Calculated results with some random noise added

We ran approximate HSE06 on the S_O-S_O pair in baddeleyite-type HfO2 (remark: the host may rearrange around S_O–S_O(+8); S_O–S_O(+8) may not be converged; S_O–S_O(+6) may not be converged; the host may rearrange around S_O–S_O(+6); a level of S_O–S_O may be missing) and found that its +8/+6 level relative to the VBM is 0.86 eV.